Estimates for ideal, clean interfaces

compound & functional & remark & work of separation [J/m²] \\
\hline
cubic NiAl(110)/cubic Na2S(110) & estimated r²SCAN+rVV10 & this method failed a lab check: work of separation & 0.67 \\
B1 MgO(100)/hexagonal LaSeF(10-10) & estimated r²SCAN+rVV10 & - & 0.49 \\
I4/mmm La2BiO2(101) on Pm-3m PrCd(100) & estimated r²SCAN+rVV10 & - & 2.02 \\
monoclinic Nb2Se3(10-1)/tetragonal NbAs(101) & estimated r²SCAN+rVV10 & - & 0.77 \\
orthorhombic SrBi2Ta2O9(100)/tetragonal Sr2TiO4(001) & estimated r²SCAN+rVV10 & - & 1.47 \\
P-3m1 SrMg2As2(0001) on Fm-3m AgCl(100) & estimated r²SCAN+rVV10 & - & 1.07 \\
FeB-type TiB(001)/orthorhombic LaYO3(110) & estimated r²SCAN+rVV10 & this method failed a lab check: work of separation & 2.38 \\
cubic Co2MnGa(111)/α-BaCu2Se2(100) & estimated r²SCAN+rVV10 & this method failed a lab check: work of separation & 2.68 \\
Fm-3m Au(111) on P-3c1 Mg4Nb2O9(0001) & estimated r²SCAN+rVV10 & this method failed a lab check: work of separation & 0.85 \\
Fm-3m HfB12(100) on Fm-3m Ca(100) & estimated r²SCAN+rVV10 & - & 2.64 \\
P63mc Ru7B3(10-10) on P63/mmc LiO(10-10) & estimated r²SCAN+rVV10 & this method failed a lab check: work of separation & 2.37 \\
Sr-terminated orthorhombic perovskite-type SrHfO3(101) with a CuZn(110) overlayer & estimated r²SCAN+rVV10 & this method failed a lab check: a work of adhesion's change between two substrates & 1.05 \\
Fm-3m VN(100) on P63mc CdBr2(0001) [4H polytype] & estimated r²SCAN+rVV10 & this method failed a lab check: work of separation & 0.37 \\
R-3m RbTbSe2(10-14) on P63mc BeO(11-20) & estimated r²SCAN+rVV10 & - & 0.42 \\
orthorhombic perovskite GdGaO3(100)/monoclinic PbTi3O7(100) & estimated r²SCAN+rVV10 & - & 1.68 \\
Pnma SrNbO3(010) on P63/mmc Tb(10-10) & estimated r²SCAN+rVV10 & - & 2.85 \\
orthorhombic V6Si5(010)/bct In(001) & estimated r²SCAN+rVV10 & - & 2.18 \\
trigonal La2O2Se(0001)/rhombohedral MgAl2Se4(0001) & estimated r²SCAN+rVV10 & - & 0.42 \\
Fm-3m PtIn2(111) on R-3 NiTiO3(0001) & estimated r²SCAN+rVV10 & this method failed a lab check: work of separation & 1.44 \\
orthorhombic PtGe2(010)/TiO2(100) (P42/mnm) & estimated r²SCAN+rVV10 & this method failed a lab check: work of separation & 0.69 \\
hexagonal WC(10-10)/tetragonal NbRu(110) & estimated r²SCAN+rVV10 & - & 5.4 \\
tetragonal ZrS(001)/cubic SrSe(100) & estimated r²SCAN+rVV10 & this method failed a lab check: work of separation & 0.36 \\
Mo-terminated A15-type Mo3Si(001) with a Ni(111) overlayer & estimated r²SCAN+rVV10 & this method has passed no lab check, and failed one on pairs that react & 3.89 \\
orthorhombic Ru4Si3(001)/trigonal AgScSe2(10-10) & estimated r²SCAN+rVV10 & this method failed a lab check: work of separation & 1.52 \\
tetragonal Sn(101)/cubic FeRh(100) & estimated r²SCAN+rVV10 & - & 2.91 \\
tetragonal CuAu(110)/hexagonal ZrB2(11-20) & estimated r²SCAN+rVV10 & - & 3.29 \\
P-6m2 ZrTe(10-11) on I4/m Hf5Te4(110) & estimated r²SCAN+rVV10 & - & 1.56 \\
orthorhombic CoB(001)/cubic PdCu3(110) & estimated r²SCAN+rVV10 & - & 3.68 \\
cubic V3Sb(110)/orthorhombic SrSnO3(001) & estimated r²SCAN+rVV10 & this method failed a lab check: work of separation & 3.87 \\
rhombohedral KLaTe2(0001)/SnSe(100) (Pnma) & estimated r²SCAN+rVV10 & - & 0.27 \\
orthorhombic YGe(001)/orthorhombic ZrTe5(010) & estimated r²SCAN+rVV10 & - & 0.92 \\
trigonal Ta2C(01-11)/CrB-type NiB(010) & estimated r²SCAN+rVV10 & - & 3.75 \\